Machine-learning estimates, not calculations

body-centered tetragonal In (001)/B2 HoRh (111) was studied in ML-r2SCAN+rVV10, where its work of separation equals 2.72 J/m². Within ML-r2SCAN+rVV10, P6/mmm ZrB2(10-11) on Pn-3m SiC2N4(110) (remark: this method failed a lab check: work of separation) is found to have a work of separation of 1.15 J/m². orthorhombic Rh2S3 (100)/orthorhombic MoO3 (100) was studied in ML-r2SCAN+rVV10, where its work of separation equals 0.3 J/m². Imm2 SrSi6N8(110) on Pnma Mg2SiO4(100) was studied in ML-r2SCAN+rVV10, where its work of separation equals 2.02 J/m². cubic CoGa (110)/TiO2 (112) (I4_1/amd) was studied in ML-r2SCAN+rVV10 (remark: this method failed a lab check: work of separation), where its work of separation equals 0.65 J/m². Within ML-r2SCAN+rVV10, P42/mnm MoO2(001) on P4/mmm BaNb7O9(001) is found to have a work of separation of 1.49 J/m². Within ML-r2SCAN+rVV10, rhombohedral NaHoS2 (10-14)/SiO2 (001) (P4_12_12) is found to have a work of separation of 1.21 J/m². rock-salt NdTe (100)/SiO2 (110) (I-42d) was studied in ML-r2SCAN+rVV10 (remark: this method failed a lab check: work of separation), where its work of separation equals 1.6 J/m². Within ML-r2SCAN+rVV10, Fm-3m Rb2O(111) on R-3m Sr3P2O8(0001) is found to have a work of separation of 0.61 J/m². B2 PrMg (111)/monoclinic MoO2 (100) was studied in ML-r2SCAN+rVV10, where its work of separation equals 3.32 J/m². Within ML-r2SCAN+rVV10, cubic ZrIr3 (111)/cubic Mo3Ge (110) is found to have a work of separation of 4.71 J/m². orthorhombic Ru5Si3 (110)/cubic InSb (110) was studied in ML-r2SCAN+rVV10 (remark: this method failed a lab check: work of separation), where its work of separation equals 2.42 J/m². Within ML-r2SCAN+rVV10, P63/mmc Nb2AlC(0001) on Pnma SrRuO3(100) is found to have a work of separation of 3.66 J/m². cubic Cu3Au (100)/hcp Os (0001) was studied in ML-r2SCAN+rVV10, where its work of separation equals 4.33 J/m². rhombohedral Bi (01-12)/rhombohedral MgCN2 (01-12) was studied in ML-r2SCAN+rVV10 (remark: this method failed a lab check: work of separation), where its work of separation equals 0.26 J/m². tetragonal ZrSiS (001)/rhombohedral Fe2O3 (10-11) was studied in ML-r2SCAN+rVV10 (remark: this method failed a lab check: work of separation), where its work of separation equals 0.59 J/m². cubic NaCl (110)/orthorhombic MgGeN2 (010) was studied in ML-r2SCAN+rVV10, where its work of separation equals 0.67 J/m². orthorhombic Fe3Al2Si4 (010)/antifluorite Mg2Si (110) was studied in ML-r2SCAN+rVV10 (remark: this method failed a lab check: work of separation), where its work of separation equals 1.9 J/m². antiperovskite Ti3AlN (110)/hexagonal Ru (0001) was studied in ML-r2SCAN+rVV10, where its work of separation equals 5.12 J/m². Ag (001) on C-terminated ζ-Fe2N-structured W2C (110) was studied in ML-r2SCAN+rVV10 (remark: this method has passed no lab check, and failed one on pairs that react), where its work of separation equals 2.17 J/m². monoclinic Pt5Se4 (001)/cubic NaCl (100) was studied in ML-r2SCAN+rVV10 (remark: this method failed a lab check: work of separation), where its work of separation equals 0.37 J/m². cubic SrMg (100)/hcp Er (0001) was studied in ML-r2SCAN+rVV10, where its work of separation equals 1.77 J/m². R-3m NaErS2(10-14) on Fm-3m LiH(100) was studied in ML-r2SCAN+rVV10, where its work of separation equals 0.5 J/m². fcc Pt (110)/cubic TbHg (110) was studied in ML-r2SCAN+rVV10, where its work of separation equals 4.48 J/m².